Surrogate-model predictions

Compound, Theory, Remark, Work of separation per unit area [J m-2]
P41212 Ti5Si4(100) on I41/amd Sn(100), ML-estimated r2SCAN+rVV10, -, 2.26
hexagonal Tc(0001)/cubic Ir(110) interface, ML-estimated r2SCAN+rVV10, -, 5.43
hexagonal Zr₃Al₃C₅(0001)/orthorhombic RuAl₂(111) interface, ML-estimated r2SCAN+rVV10, this method failed a lab check: work of separation, 2.5
orthorhombic Cs₂S₃(110)/orthorhombic Ag₃AsS₄(010) interface, ML-estimated r2SCAN+rVV10, -, 0.37
hexagonal Ti₂GaN(0001)/triclinic CaGe₂O₅(101̄) interface, ML-estimated r2SCAN+rVV10, this method failed a lab check: work of separation, 4.21
Fd-3m NdMg2(111) on P213 FeSi(110), ML-estimated r2SCAN+rVV10, this method failed a lab check: work of separation, 3
orthorhombic BaPd(010)/cubic RuSi(110) interface, ML-estimated r2SCAN+rVV10, this method failed a lab check: work of separation, 2.03
orthorhombic K₂SO₄(100)/orthorhombic MgNb₂O₆(100) interface, ML-estimated r2SCAN+rVV10, -, 1.14
P63/mmc Ti2AlN(10-10) on P63/mmc V2AlC(10-10), ML-estimated r2SCAN+rVV10, -, 4.7
Fm-3m LaMg3(111) on Pm-3m TbHg(111), ML-estimated r2SCAN+rVV10, -, 2.56
Pm-3m LaZn(110) on Fm-3m Pb(110), ML-estimated r2SCAN+rVV10, -, 1.59
Fm-3m Pb(100) on Pm-3m YMg(110), ML-estimated r2SCAN+rVV10, -, 1.64
cubic Cu(111)/rhombohedral LiRhO₂(101̄4) interface, ML-estimated r2SCAN+rVV10, this method failed a lab check: work of separation, 1.94
cubic ZrW₂(110)/cubic SrHg(110) interface, ML-estimated r2SCAN+rVV10, -, 2.49
Pm-3m CuAu3(110) on Im-3m Fe(110), ML-estimated r2SCAN+rVV10, -, 3.32
cubic Fe(110)/trigonal ZrS₂(0001) interface, ML-estimated r2SCAN+rVV10, this method failed a lab check: work of separation, 1.66
orthorhombic Ga(001)/cubic TiRe(100) interface, ML-estimated r2SCAN+rVV10, -, 4.33
tetragonal TaP(001)/tetragonal AcOBr(001) interface, ML-estimated r2SCAN+rVV10, this method failed a lab check: work of separation, 0.79
cubic KBr(100)/monoclinic SrBi₂O₄(100) interface, ML-estimated r2SCAN+rVV10, -, 0.23
hexagonal LaZn₅(0001)/tetragonal In(110) interface, ML-estimated r2SCAN+rVV10, -, 1.82
hexagonal Hf₃Al₃C₅(0001)/hexagonal Hf₅Al₃N(101̄0) interface, ML-estimated r2SCAN+rVV10, -, 2.9
cubic LaSe(100)/cubic DyH₂(111) interface, ML-estimated r2SCAN+rVV10, -, 1.01
tetragonal NbTe₄(111)/orthorhombic BaCu₂Se₂(001) interface, ML-estimated r2SCAN+rVV10, this method failed a lab check: work of separation, 0.72
Cmce CoGe2(111) on Pm-3m Ba3SnO(100), ML-estimated r2SCAN+rVV10, -, 1.72
trigonal Ni₂In₃(101̄0)/cubic PbS(100) interface, ML-estimated r2SCAN+rVV10, this method failed a lab check: work of separation, 1.11
orthorhombic PtGe₂(010)/cubic Li(111) interface, ML-estimated r2SCAN+rVV10, -, 2.09
Fd-3m LaPt2(111) on P21/m TaSe3(001), ML-estimated r2SCAN+rVV10, -, 2.01
cubic Mg₃NF₃(100)/trigonal BaMg₂Bi₂(0001) interface, ML-estimated r2SCAN+rVV10, -, 0.83
hexagonal TiSe(101̄0)/tetragonal CuGaSe₂(110) interface, ML-estimated r2SCAN+rVV10, this method failed a lab check: work of separation, 0.51
cubic TbMg(111)/cubic ZrW₂(111) interface, ML-estimated r2SCAN+rVV10, -, 3.93
cubic NbC(100)/monoclinic Co₂Al₉(101) interface, ML-estimated r2SCAN+rVV10, -, 2.24
hexagonal MnBi(101̄0)/tetragonal Ba₃In₂O₆(001) interface, ML-estimated r2SCAN+rVV10, this method failed a lab check: work of separation, 0.52